Predictions of a model fitted to DFT.

Calculations on amorphous Si87Sr8Mg5 oxide with ML-r2SCAN+rVV10 (remark: a learned potential made the glass) yield an energy of formation ΔE$_f$ of -3.0 eV per atom.

With ML-DFT-r2SCAN, we obtain for Na dissolved in Ag at 550 K a free energy of solute segregation to grain boundaries of -0.3 eV.

With ML-r2SCAN with HSE06 band edges, we obtain for the V$_{Br}$ defect in SrBiSe$_2$Br [Cmcm] (in the growth limit that most favours this defect) (remark: further charges may be stable) a formation energy for E$_F$ in the middle of the band gap of 0.5 eV.

With ML-r2SCAN+rVV10 with HSE06 band edges, we obtain for a cubic CsBr(110)/hexagonal InN(0001)A junction a VBO (CsBr − InN) of -1.9 eV.

With ML-DFT-HSE06, we obtain for the C$_{P}$ defect in NaP [P2$_1$2$_1$2$_1$] (remark: further charges may be stable) a charge-state transition level (0/1-) referenced to the VBM of 0.9 eV.

With ML-r2SCAN with HSE06 band edges, we obtain for the Sb$_{O}$ defect in BaGeTeO$_6$ [P-6c2] (remark: further charges may be stable) a charge-state transition level (1+/0) referenced to the VBM of 3.1 eV.

Calculations on amorphous SiO2/HfO2 with an oxide layer of 50% P and 50% Sr with ML-DFT-r2SCAN (remark: a learned potential made the glass; this method failed a lab check; the HfO2 is largely crystalline) yield a ΔV$_{th}$ of -0.69 V.

With ML-HSE06 with spin–orbit coupling, we obtain for the In$_{0.125}$Ga$_{0.875}$As$_{0.1875}$Sb$_{0.8125}$/InAsSb (25% Sb) interface, strained to AlSb (001) (remark: this method failed a lab check) a VBO (In$_{0.125}$Ga$_{0.875}$As$_{0.1875}$Sb$_{0.8125}$ − InAs$_{0.75}$Sb$_{0.25}$) of 0.3 eV.

Calculations on the (001) facet of SrCuSF [P4/nmm] (from the bulk band edges) with ML-DFT-HSE06 yield a valence band maximum below the vacuum level of 5.1 eV.

Calculations on amorphous Te21Se79 with ML-DFT-HSE06 (remark: a learned potential made the glass) yield a predicted bandgap without tail states of 1.7 eV.

Calculations on Hf$_2$V$_4$ZnNi$_6$W$_3$ [Cm] with ML-DFT-r2SCAN yield a ħω_p of 2.2 eV.

Calculations on the (100) facet of Pb$_2$MnO$_4$ [P-42$_1$c] (from the bulk band edges) with ML-DFT-HSE06 yield a valence band maximum below the vacuum level of 5.5 eV.

Calculations on Y$_4$SnBiN [Cmcm] with ML-DFT-r2SCAN yield an average linear thermal expansion coefficient at room temperature of 12 ppm/°C.

With ML-r2SCAN+U, we obtain for CdIn2VO6 [R3] (at 300 K) a lattice thermal conductivity without isotope scattering of 5 W/m·K.

With ML-DFT-r2SCAN, we obtain for Mn$_3$Rh [Pm-3m] a ħω_p of 4.0 eV.

With ML-DFT-r2SCAN, we obtain for CdAg$_2$O$_4$ [I4$_1$/a] a static ε$_r$ of 13.